Machine-learning estimates, not calculations

[ML-estimated r2SCAN+rVV10] P21/m HfS3 (001)/Ia-3 Y2O3 (110): work of separation = 0.6 J/m²
[ML-estimated r2SCAN+rVV10] Pnma SrZnO2(001) on R-3m CuAlO2(11-20): work of separation = 1.5 J/m²
[ML-estimated r2SCAN+rVV10] Fddd TiSi2(010) on Fm-3m ScN(100) (remark: this method failed a lab check: work of separation): work of separation = 1.2 J/m²
[ML-estimated r2SCAN+rVV10] Fd-3m YNi2 (100)/P6/mmm ZrB2 (11-20): work of separation = 3.9 J/m²
[ML-estimated r2SCAN+rVV10] Pnma Nb2C (201)/Pnma CoB (001): work of separation = 4.8 J/m²
[ML-estimated r2SCAN+rVV10] C2/m Ni3Sn4 (100)/Im-3m Na (100): work of separation = 1.4 J/m²
[ML-estimated r2SCAN+rVV10] P6/mmm YGa2 (11-20)/I4/mcm Mo5Ge3 (100): work of separation = 2.2 J/m²
[ML-estimated r2SCAN+rVV10] Pnma PtSi (101)/Fm-3m Co (100): work of separation = 3.6 J/m²